Calculated results with some random noise added

At the approximate DFT-HSE06 level, Sc on Hf's site next to Sn on Hf's site in monoclinic HfO2 (P21/c) shows an association energy (neutral pair from neutral constituents, positive means attraction) of 0.13 eV.
At the approximate DFT-HSE06 level, the Ga$_{\mathrm{Hf}}$-Y$_{\mathrm{Hf}}$ complex in ordered Hf$_{0.5}$Zr$_{0.5}$O$_2$ (#7) (chemically ordered alloy) (remark: the host may rearrange around Ga_Hf–Y_Hf(+1); the host may rearrange around Ga_Hf–Y_Hf(0)) shows a donor ionization energy (+1/0) of 4 eV.
At the approximate DFT-HSE06 level, the P$_{\mathrm{Si}}$-C$_{\mathrm{i}}$ complex in c-Si shows an association energy (neutral pair from neutral constituents, positive means attraction) of 0.95 eV.
According to approximate DFT-HSE06, the C$_{\mathrm{Al}}$-Hf$_{\mathrm{Al}}$ complex in alpha-Al$_2$O$_3$ (#167) (remark: C_Al–Hf_Al(0) has rearranged away from the named sites; C_Al–Hf_Al(-2) has rearranged away from the named sites) has a (0/−2) level relative to the valence band maximum of 6.25 eV.
At the approximate DFT-HSE06 level, the Mn$_{\mathrm{Ga}}$-Li$_{\mathrm{i}}$ complex in wurtzite GaN (#186) shows an association energy (Mn$_{\mathrm{Ga}}^{0}$ + Li$_{\mathrm{i}}^{+1}$ → (Mn$_{\mathrm{Ga}}$–Li$_{\mathrm{i}}$)$^{+1}$, positive means attraction) of 0.25 eV.
According to approximate DFT-r2SCAN, Sb$_{\mathrm{i}}$ migration in Ge (#227) (diamond-cubic, q=+1) has a 3D migration barrier of 1.03 eV.
According to approximate DFT-HSE06, O migration by the vacancy mechanism in SiC (F-43m) (3C, on Si's site, paired with a vacancy of Si, charge 0, unpaired electrons: 2) (remark: The search reached its limit of time before it had tried every likely hop, so a lower path is likelier than usual; In r2SCAN the search met a form with two or more host atoms on other elements' sites, 4.7 eV under the path's top; The r2SCAN search in 128 sites also met a path whose top is at only about 6.1 eV; If the spin changes on the way, to 0 unpaired electrons, the barrier in r2SCAN could be as low as 4.90 eV, or lower if opposite spins part; If the spin changes on the way, to 0 unpaired electrons, the barrier in HSE06 could be as low as 5.23 eV, or lower if opposite spins part; In r2SCAN, in the smaller cell, this record's own spin lies at only 5.03 eV at the highest saddle of the path with 0 unpaired electrons) has a 3D migration barrier of 7.25 eV.
At the approximate DFT-HSE06 level, a vacancy of O next to interstitial H in rhombohedral LaAlO3 (R-3c) (remark: the atom fills the vacancy) shows an association energy (v$_{\mathrm{O}}^{0}$ + H$_{\mathrm{i}}^{+1}$ → (v$_{\mathrm{O}}$–H$_{\mathrm{i}}$)$^{+1}$, positive means attraction) of 3.99 eV.
At the approximate DFT-HSE06 level, the H$_{\mathrm{i}}$-O$_{\mathrm{i}}$ complex in InGaZnO$_4$ (#10) (chemically ordered alloy) shows a (+2/+1) level relative to the valence band maximum of 0.26 eV.
At the approximate DFT-HSE06 level, the Y$_{\mathrm{Al}}$-v$_{\mathrm{N}}$ complex in wurtzite AlN (#186) shows an association energy (Y$_{\mathrm{Al}}^{0}$ + v$_{\mathrm{N}}^{-1}$ → (Y$_{\mathrm{Al}}$–v$_{\mathrm{N}}$)$^{-1}$, positive means attraction) of 1.37 eV.
According to approximate DFT-HSE06, the Sn$_{\mathrm{Ga}}$-Zr$_{\mathrm{Ga}}$ complex in monoclinic Ga$_2$O$_3$ has an association energy (Sn$_{\mathrm{Ga}}^{+1}$ + Zr$_{\mathrm{Ga}}^{+1}$ → (Sn$_{\mathrm{Ga}}$–Zr$_{\mathrm{Ga}}$)$^{+2}$, positive means attraction) of -0.05 eV.
At the approximate DFT-r2SCAN level, Cr$_{\mathrm{i}}$ migration in C (#227) (diamond-cubic, q=0) (remark: At the highest saddle the closed shell isn't the lowest electronic state) shows a 3D migration barrier of 3.1 eV.